Surrogate-model predictions

cuprite (Cu₂O), carbon–sodium complex (Cᵢ–Na(Cu)) by ML-DFT-HSE06 => binding energy (positive if they attract) (Na_Cu(0) + C_i(+2) → Na_Cu–C_i(+2)) 0.5 eV